Surrogate-model predictions

BiTi8O7(010) deposited on CuPN2(100); ML-predicted r2SCAN+rVV10 (remark: this method failed a lab check: work of separation); ideal work of separation: 2.54 J/m^2
Im-3m Na(111) on P6/mmm CoSn(0001); ML-predicted r2SCAN+rVV10; ideal work of separation: 1.36 J/m^2
Im-3m V(100) on Pnma TiB(001); ML-predicted r2SCAN+rVV10; ideal work of separation: 6.81 J/m^2
tungsten disilicide (101) deposited on lithium(111); ML-predicted r2SCAN+rVV10; ideal work of separation: 2.48 J/m^2
BaNb4O6(001) deposited on calcium pyroniobate (110); ML-predicted r2SCAN+rVV10 (remark: this method failed a lab check: work of separation); ideal work of separation: 1.09 J/m^2
scandium monosulfide (100) deposited on hexagonal yttrium disilicide (10-11); ML-predicted r2SCAN+rVV10; ideal work of separation: 0.92 J/m^2
tungsten monoboride (001) deposited on ruthenium(10-10); ML-predicted r2SCAN+rVV10; ideal work of separation: 5.16 J/m^2
Fm-3m CaO(100) on Pnma NaMgF3(010); ML-predicted r2SCAN+rVV10; ideal work of separation: 0.68 J/m^2
gold(111) deposited on vanadium aluminum carbide (0001); ML-predicted r2SCAN+rVV10; ideal work of separation: 4.35 J/m^2
tungsten mononitride (0001) deposited on cubic zinc sulfide (111)A; ML-predicted r2SCAN+rVV10 (remark: this method failed a lab check: work of separation); ideal work of separation: 1.93 J/m^2
TaNi2(001) deposited on indium(101); ML-predicted r2SCAN+rVV10; ideal work of separation: 3.22 J/m^2
thorium mononitride (100) deposited on PtCoO2(01-12); ML-predicted r2SCAN+rVV10; ideal work of separation: 3.19 J/m^2
P63/mmc Tb(10-10) on P6/mmm YCu5(10-10); ML-predicted r2SCAN+rVV10; ideal work of separation: 2.84 J/m^2
silver(100) deposited on zirconium digermanide (021); ML-predicted r2SCAN+rVV10; ideal work of separation: 1.75 J/m^2
Hf3Si2(110) deposited on dicalcium silicide (001); ML-predicted r2SCAN+rVV10 (remark: this method failed a lab check: work of separation); ideal work of separation: 2.09 J/m^2
zirconium dihydride (101) deposited on Ba2ZnBi2(011); ML-predicted r2SCAN+rVV10 (remark: this method failed a lab check: work of separation); ideal work of separation: 1.03 J/m^2
Im-3m W(111) on R-3m KLaO2(0001); ML-predicted r2SCAN+rVV10 (remark: this method failed a lab check: work of separation); ideal work of separation: 0.42 J/m^2
Cmce CoGe2(111) on R-3m KYS2(0001); ML-predicted r2SCAN+rVV10 (remark: this method failed a lab check: work of separation); ideal work of separation: 0.31 J/m^2
nickel nitride (10-11) deposited on rhodium(111); ML-predicted r2SCAN+rVV10; ideal work of separation: 4.21 J/m^2
P6/mmm TaB2(0001) on Cmcm Pd3S(001); ML-predicted r2SCAN+rVV10; ideal work of separation: 4.15 J/m^2
barium zirconate (100) deposited on potassium bismuth sulfide (10-14); ML-predicted r2SCAN+rVV10; ideal work of separation: 1.28 J/m^2
iridium monosilicide (011) deposited on palladium monosilicide (011); ML-predicted r2SCAN+rVV10; ideal work of separation: 3.58 J/m^2
cadmium(10-10) deposited on ruthenium dioxide (101); ML-predicted r2SCAN+rVV10; ideal work of separation: 1.2 J/m^2
hafnium digermanide (010) deposited on AuSn(10-10); ML-predicted r2SCAN+rVV10; ideal work of separation: 1.65 J/m^2
hafnium carbide (100) deposited on Bi2TeO6(010); ML-predicted r2SCAN+rVV10 (remark: this method failed a lab check: work of separation); ideal work of separation: 2.41 J/m^2
Cu3Au(110) deposited on Sr2PdO3(101); ML-predicted r2SCAN+rVV10 (remark: this method failed a lab check: work of separation); ideal work of separation: 1.56 J/m^2
Pm-3m NbO(100) on P63/mmc AuSn(10-10); ML-predicted r2SCAN+rVV10; ideal work of separation: 2.66 J/m^2
indium(101) on an anti-rutile-type dititanium nitride (111) substrate; ML-predicted r2SCAN+rVV10 (remark: this method has passed no lab check, and failed one on pairs that react); ideal work of separation: 1.85 J/m^2
YRh2(111) deposited on TiRu(110); ML-predicted r2SCAN+rVV10; ideal work of separation: 3.45 J/m^2
trititanium aluminide (20-21) deposited on calcium titanium silicate (100); ML-predicted r2SCAN+rVV10 (remark: this method failed a lab check: work of separation); ideal work of separation: 2.06 J/m^2
CaAg(001) deposited on strontium pyrotantalate (010); ML-predicted r2SCAN+rVV10 (remark: this method failed a lab check: work of separation); ideal work of separation: 1.1 J/m^2
zinc telluride (100) deposited on barium zirconate (100); ML-predicted r2SCAN+rVV10; ideal work of separation: 1.04 J/m^2